These calculated values have been blurred a little, so none is exact

approximate DFT-r2SCAN gives Hf-vacancy-assisted migration of Hf-site W in monoclinic HfO2 (hafnium oxide) (P21/c, no. 14) (monoclinic, doubly negative) (remark: The r2SCAN search in the smaller supercell gave a path whose top lies 0.2 eV above this path's highest saddle in that same cell) a migration barrier along [0 0 1] of 3.63 eV.
approximate DFT-r2SCAN predicts that Si-vacancy-assisted migration of Si-site S in cubic SiC (silicon carbide) (F-43m, no. 216) (3C, net charge 0, unpaired electrons: 2) has a 3D migration energy barrier E_m of 4.42 eV.
approximate DFT-HSE06 gives C migration by the vacancy mechanism in ZrSiO4 (I41/amd) (zircon-type, on O's site, paired with a vacancy of O, charge 0) (remark: In r2SCAN a form with the empty site further from the guest, or the host further rearranged, lies up to 0.8 eV below the lowest compact form) a migration barrier along [1 0 0] of 1.74 eV.
approximate DFT-r2SCAN gives Sn migration by the interstitial mechanism in InGaZnO4 (P2/m) (ordered crystalline, charge +2) (remark: r2SCAN's barrier changed by -0.48 eV from the smaller supercell to the larger, so it may not be converged in the cell's size; In r2SCAN a form with the displaced host atom further from the guest, or the host further rearranged, lies up to 0.3 eV below the lowest compact form) a migration barrier along [0 1 0] of 1.46 eV.
approximate DFT-r2SCAN gives interstitial Sb diffusion in monoclinic HfZrO4 (HZO) (Pc, no. 7) (ordered ferroelectric, net charge +5) (remark: The r2SCAN search in the smaller supercell gave a path whose top lies 0.3 eV above this path's highest saddle in that same cell; In r2SCAN the search met a form with two or more host atoms on other elements' sites, 2.4 eV under the path's top) a migration barrier within the (0 1 0) plane of 2.72 eV.
approximate DFT-r2SCAN gives Mo-vacancy-assisted migration of Mo-site Pd in cubic Mo (molybdenum) (Im-3m, no. 229) (bcc) a 3D migration energy barrier E_m of 1.64 eV.
approximate DFT-r2SCAN predicts that Ti-vacancy-assisted migration of Ti-site Sn in hexagonal Ti (titanium) (P63/mmc, no. 194) (hcp) has a migration barrier within the (0 0 1) plane of 0.87 eV.
approximate DFT-r2SCAN predicts that Fe migration by the interstitial mechanism in BN (F-43m) (zinc-blende, charge +2) (remark: At the highest saddle the closed shell isn't the lowest electronic state) has a 3D migration energy barrier E_m of 3.47 eV.
approximate DFT-HSE06 gives interstitial B diffusion in tetragonal SrTiO3 (strontium titanate) (I4/mcm, no. 140) (tetragonal, triply positive) a 3D migration energy barrier E_m of 1.72 eV.
approximate DFT-r2SCAN predicts that Ni migration by the interstitial mechanism in Y2O3 (Ia-3) (bixbyite, charge 0) has a 3D migration energy barrier E_m of 1.25 eV.
approximate DFT-r2SCAN gives interstitial B diffusion in hexagonal BeO (beryllium oxide) (P63mc, no. 186) (wurtzite, triply positive) (remark: r2SCAN's barrier changed by +0.32 eV from the smaller supercell to the larger, so it may not be converged in the cell's size) a 3D migration energy barrier E_m of 2.04 eV.
approximate DFT-HSE06 predicts that interstitial O diffusion in cubic BAs (boron arsenide) (F-43m, no. 216) (zinc-blende, net charge 0) has a 3D migration energy barrier E_m of 2.47 eV.
approximate DFT-r2SCAN predicts that K migration by the interstitial mechanism in WSe2 (P63/mmc) (bulk 2H, charge +1) (remark: r2SCAN's barrier changed by -0.31 eV from the smaller supercell to the larger, so it may not be converged in the cell's size) has a migration barrier within the (0 0 1) plane of 1.72 eV.
approximate DFT-HSE06 predicts that interstitial Zr diffusion in cubic CdTe (cadmium telluride) (F-43m, no. 216) (zinc-blende, net charge +4) has a 3D migration energy barrier E_m of 1.95 eV.
approximate DFT-r2SCAN gives Ni migration by the interstitial mechanism in GeO2 (P3121) (α-quartz, charge +1, unpaired electrons: 1) a migration barrier along [0 0 1] of 0.39 eV.
approximate DFT-r2SCAN gives Si-vacancy-assisted migration of Si-site Sn in cubic Si (silicon) (Fd-3m, no. 227) (diamond-cubic, net charge 0) (remark: In r2SCAN, at the lowest form, the triplet lies only +0.04 eV from the closed shell before it relaxes, and it has a path only in the smaller cell) a 3D migration energy barrier E_m of 1.98 eV.
approximate DFT-r2SCAN predicts that interstitial Cr diffusion in tetragonal TiO2 (titanium dioxide) (P42/mnm, no. 136) (rutile, triply positive, unpaired electrons: 3) (remark: By the program's test, r2SCAN's top is a crossing of two electronic states, and not a smooth saddle) has a migration barrier along [0 0 1] of 1.61 eV.
approximate DFT-r2SCAN gives interstitial C diffusion in orthorhombic Si2N2O (disilicon dinitride oxide) (Cmc21, no. 36) (orthorhombic, doubly negative) a migration barrier along [0 0 1] of 2.27 eV.
approximate DFT-r2SCAN predicts that Ti-vacancy-assisted migration of Ti-site In in cubic TiN (titanium nitride) (Fm-3m, no. 225) (rock-salt) has a 3D migration energy barrier E_m of 3.9 eV.
approximate DFT-HSE06 gives interstitial Pd diffusion in hexagonal WS2 (tungsten disulfide) (P63/mmc, no. 194) (bulk 2H, net charge 0) a migration barrier within the (0 0 1) plane of 0.42 eV.
approximate DFT-HSE06 gives As migration by the interstitial mechanism in LaAlO3 (R-3c) (rhombohedral, charge -1) (remark: r2SCAN's barrier changed by -0.35 eV from the smaller supercell to the larger, so it may not be converged in the cell's size) a 3D migration energy barrier E_m of 0.89 eV.
approximate DFT-r2SCAN gives Ca migration by the vacancy mechanism in AlAs (F-43m) (zinc-blende, on Al's site, paired with a vacancy of Al, charge -4) (remark: The guest and the vacancy have formal charges of one sign, so they may repel, and be kept together only by the definition; In r2SCAN a form with the empty site further from the guest, or the host further rearranged, lies up to 0.1 eV below the lowest compact form; The r2SCAN search in 216 sites also met a path whose top is at only about 1.5 eV) a 3D migration energy barrier E_m of 2.17 eV.
approximate DFT-HSE06 predicts that interstitial P diffusion in hexagonal Si3N4 (silicon nitride) (P63/m, no. 176) (β-phase, singly positive) has a migration barrier along [0 0 1] of 0.89 eV.
approximate DFT-r2SCAN predicts that Al-vacancy-assisted migration of Al-site Hf in rhombohedral Al2O3 (alumina) (R-3c, no. 167) (corundum, doubly negative) has a migration barrier within the (0 0 1) plane of 2.79 eV.